Task: estimate the ML-r2SCAN+rVV10 with HSE06 band edges result for the 1L-phosphorene/Co(0001) interface (remark: this method failed a lab check).
Answer: barrier height Φ_Bn 0.57 eV

Task: estimate the ML-r2SCAN+rVV10 with HSE06 band edges result for the 1L-MoS2/Cu3Au(111) interface (remark: this method failed a lab check).
Answer: barrier height Φ_Bn 0.50 eV

Task: estimate the ML-r2SCAN+rVV10 with HSE06 band edges result for monolayer GaTe on Cd(10-10) (remark: this method failed a lab check).
Answer: barrier height Φ_Bn 0.53 eV

Task: estimate the ML-r2SCAN+rVV10 with HSE06 band edges result for the 1L-α-In2Se3 (tetrahedral In down)/VN(100) interface (remark: this method failed a lab check).
Answer: barrier height Φ_Bn 0.04 eV